ML estimates for materials that may not exist (not simulated directly):

Task: estimate the ML-r²SCAN result for BaMn2P4 (No. 139).
Answer: Young's modulus 85 GPa